# ML estimates for materials that may not exist (not calculations)

[ML-HSE06] AgSnO(AsO4) (#15), Al_Sn defect (remark: further charges may be stable): acceptor ionization energy (0/1-) = 0.68 eV
[ML-r2SCAN] InAl3As4 (#215), V_Al^0 defect, Al-rich: formation energy = 4.60 eV
[ML-r2SCAN] TaZnSi (P3212): bulk resistivity at room temperature = 46.3 μΩ-cm
[ML-r2SCAN] Ba2TiNb4O9 (#123): formation enthalpy = -2.91 eV/atom
[ML-r2SCAN] Sc2BC2 (C2/m), (013) surface: work function = 3.34 eV
[ML-r²SCAN+rVV10] SnS(100)/NaI(100) (remark: this method failed a lab check): work of separation per unit area = 0.26 J/m2
[ML-r2SCAN] amorphous Nb66B13P21 (remark: a learned potential made the glass; the modulus is about 15% above a fully relaxed glass's): elastic modulus = 186 GPa
[an ML model of a dielectric-dependent hybrid with spin–orbit coupling] β-Al0.75Ga1.25O3/β-Al1.5In0.5O3 on β-Al0.5In0.5GaO3(001) (remark: this method failed a lab check): valence-band edge of β-Al0.75Ga1.25O3 above that of β-Al1.5In0.5O3 = 0.29 eV